These calculated values have been blurred a little, so none is exact

| Crystal | Case | Method | Remark | Migration barrier (along [1 0 1]) [eV] |
|---|---|---|---|---|
| HfO2 | interstitial Mn atoms in charge state +2, monoclinic, unpaired electrons: 3 | approximate HSE06 | If the spin changes on the way, to 5 unpaired electrons, the barrier in r2SCAN could be as low as 2.97 eV; If the spin changes on the way, to 5 unpaired electrons, the barrier in HSE06 could be as low as 2.69 eV | 3.31 |